A fitted model's guesses for known or invented materials (not simulated directly)

The (1-10) surface of Ag2Ni2Fe5Hf2P2O18 in #1 (from the bulk band edges) was studied in ML-HSE06, where its ionization potential equals 5.52 eV.
the InGaO3(0001)/SiC(110) (F-43m) heterointerface was studied in ML-r2SCAN+rVV10 with HSE06 band edges, where its valence band offset of the film with respect to the substrate equals -2.31 eV.
Cs2InCuHgS7 in P3 was studied in ML-HSE06 (remark: without LO-TO splitting), where its maximum zone-center phonon frequency (no LO-TO splitting) equals 487 1/cm.
The (001) surface of Bi2NbO2(GeO3)2Cl in P21 (from the bulk band edges) was studied in ML-r2SCAN, where its ionization potential equals 5.94 eV.
The (10-11) surface of AlCu6 in R-3 was studied in ML-r2SCAN+rVV10, where its surface energy σ equals 1.97 J m⁻².
crystalline Zr3NbN4 deposited on a-HfO2, with 2 interfacial O atoms per nm² was studied in ML-r2SCAN (remark: a learned potential made the glass), where its work of separation W_sep without relaxation equals 4.05 J m⁻².
Within ML-r2SCAN, Cu3SiP7 in P21/m is found to have a bulk elastic modulus of 95 GPa.
strontium titanium tungsten oxide (SrTiWO6) in #163 was studied in ML-r2SCAN (remark: without LO-TO splitting), where its maximum zone-center phonon frequency (no LO-TO splitting) equals 796 1/cm.
Within ML-r2SCAN+rVV10, Ta(110) on CdF2(111) (fluorite structure) (remark: this method failed a lab check) is found to have a work of separation (WoS) of 1.83 J m⁻².
Within ML-HSE06 + spin-orbit coupling, the Zn0.125Cd0.625Mg0.25Te/Ga0.6875Al0.3125Sb interface (substrate: In0.375Al0.625Sb(001)) (remark: this method failed a lab check) is found to have a conduction band offset of the second layer with respect to the first layer of -0.21 eV.
zirconium tantalum carbide (Zr2TaC3) in #139 was studied in ML-PBEsol, where its electron-phonon resistivity at 300 K equals 16.6 uOhm cm.
FeRu2ZnB in C2/m was studied in ML-r2SCAN, where its predicted E_gap equals 0.00 eV.
Within ML-r2SCAN+rVV10, a NbFeSb(110)/Bi2TeO6(010) stack (remark: this method failed a lab check) is found to have a work of interfacial separation of 2.92 J m⁻².
YV2Sn in Cmcm was studied in ML-r2SCAN, where its plasma frequency equals 2.10 eV.
One scandium and one niobium atom with their lattice sites swapped in ScNbO4 (scandium orthoniobate) in #12 (charge: 0) was studied in ML-r2SCAN, where its formation energy of a pair of neighbouring anti-site defects equals 1.16 eV.
Within ML-r2SCAN+U, barium lanthanum uranium oxide (Ba2LaUO6) in #87 is found to have a hole effective mass mp* of 19.4 m_0.
magnesium scandium tin selenide (MgSc8Sn6Se11) in #62 was studied in ML-HSE06, where its predicted E_gap equals 0.00 eV.
The (010) surface of Ba-Pd-In compound BaPd5In2 in #71 was studied in ML-r2SCAN, where its surface energy σ equals 1.00 J m⁻².
The (100) surface of Co7MnC8 in Fm-3m was studied in ML-r2SCAN, where its surface energy σ equals 1.52 J m⁻².
Ca3AlGa2P9 in Cmcm was studied in ML-r2SCAN, quasi-harmonic to first order, where its r²SCAN orientation-averaged coefficient of linear thermal expansion at 300 K equals 10.8 ppm/°C.
the interface between Pt3Si and H-terminated diamond(111) was studied in ML-r2SCAN with HSE06 band edges (remark: this method failed a lab check), where its n-type barrier height equals 4.80 eV.
magnesium titanium lead oxide (Mg2Ti7Pb2O18) in #2 was studied in ML-r2SCAN, where its electronic dielectric constant equals 5.32.
strontium gallium aluminum telluride (Sr2GaAlTe5) in #36 was studied in ML-r2SCAN+rVV10, where its electron effective mass m* equals 0.32 m_0.
crystalline NiCaN2 deposited on a-ZrO2, with 2 interfacial O atoms per nm² was studied in ML-r2SCAN (remark: a learned potential made the glass), where its work of separation W_sep without relaxation equals 3.17 J m⁻².
Within ML-HSE06 + spin-orbit coupling, In0.0625Ga0.9375As/MgS on Ge(110) (remark: this method failed a lab check) is found to have a conduction band offset of the second layer with respect to the first layer of 0.63 eV.
cesium vanadium selenide (Cs3VSe4) in #62 was studied in ML-r2SCAN, where its hole effective mass mp* equals 4.0 m_0.
Within ML-r2SCAN, Al4ZnAs4S in #160 is found to have a static εr of 10.3.
Within ML-RPBE, the (10-10) surface of GdAlO3 (gadolinium orthoaluminate) in #194 is found to have a ΔE_H (RPBE) of 0.79 eV.
Within ML-r2SCAN, TaCsTeO6 in #46 is found to have a predicted E_gap of 3.27 eV.
Within ML-r2SCAN+rVV10 with HSE06 band edges, monolayer SnS on Ir(111) (remark: this method failed a lab check) is found to have an n-type barrier height of 0.96 eV.
Within ML-HSE06, on the structure from r2SCAN+rVV10, La4O4Se3 in #38 is found to have an ε∞ (HSE06) of 6.57.
melt-quenched amorphous B21.3Mg12.2Y10O50.8N5.6 was studied in ML-r2SCAN+rVV10 (remark: a learned potential made the glass), where its E_form equals -2.83 eV per atom.